a-Y–Ti–O (26 at.% Y, 11.7 at.% Ti and 62.3 at.% O) / ML-DFT (r2SCAN) (remark: a learned potential made the glass) / ε(0) 20.9
amorphous Si49B25K16Al10 oxide / ML-r2SCAN+rVV10 (remark: a learned potential made the glass) / mass per unit volume 2.14 g/cc
Rh2Sb/Ga2AsP (110) / ML-DFT (r2SCAN) / specific interfacial energy 0.36 J m-2
amorphous Zn50Ge32Si13Se5 oxide / ML-r2SCAN+rVV10 (remark: a learned potential made the glass) / Young's modulus 75 GPa